Calculated results with some random noise added

[approximate r2SCAN] C (Fd-3m), vacancy-assisted N on C sites (with V_C), q = 0, diamond-cubic, unpaired electrons: 1: migration barrier (in all three dimensions) = 5.52 eV
[approximate HSE06] Hf0.5Zr0.5O2 in hafnia's polar orthorhombic form, with Hf and Zr in alternate (001) planes, substitutional F on the O sublattice beside a F atom occupying an O site: association energy for F_O(+1) + F_O(+1) → F_O–F_O(+2) = 0.05 eV
[approximate r²SCAN] Si (Fd-3m), vanadium migration by the interstitial mechanism, diamond-cubic, charge +2, unpaired electrons: 3: migration barrier (in all three dimensions) = 1.48 eV
[approximate HSE06] wurtzite GaN (P63mc), P on N's site next to a vacancy of Ga (remark: P_N–v_Ga can rearrange into a lower defect): energy gain upon P_N(0) + v_Ga(-1) → P_N–v_Ga(-1) = 2.53 eV
[approximate HSE06] WSe2, Ti_int with charge +1, bulk 2H, unpaired electrons: 3: migration barrier (within the (0 0 1) plane) = 1.03 eV
[approximate HSE06] wurtzite AlN (P63mc), scandium substituting for aluminum next to zirconium replacing an aluminum atom: binding energy (attraction positive) for Sc_Al(0) + Zr_Al(0) → Sc_Al–Zr_Al(0) = 0.07 eV
[approximate HSE06] zinc-blende ZnSe, vacancy on the Se sublattice as a nearest neighbour of the Se monovacancy: binding energy with pair and constituents neutral = 0.34 eV
[approximate r2SCAN] Si3N4 (P63/m), interstitial Cr in charge state +1, β-phase, unpaired electrons: 5: long-range migration barrier (along [0 0 1]) = 0.14 eV
[approximate r2SCAN] orthorhombic Si2N2O, interstitial Mg atom in the +2 charge state: migration enthalpy (along [0 0 1]) = 0.28 eV
[approximate HSE06] monoclinic HfO2 (P21/c), C on O's site next to interstitial F (remark: C_O–F_i can rearrange into a lower defect; F_i can rearrange into a lower defect): pair binding energy (C_O(-2) + F_i(-1) → C_O–F_i(-3)) = -0.54 eV
[approximate HSE06] bixbyite In2O3 (Ia-3), F substituting for O paired with the Zr-on-In substitution at nearest-neighbour distance: binding energy with the Fermi level at the conduction band's bottom = 0.03 eV
[approximate HSE06] bulk 2H-WS2, sulfur vacancy beside a molybdenum atom occupying a tungsten site: binding energy (Fermi level at the valence band's top) = -0.58 eV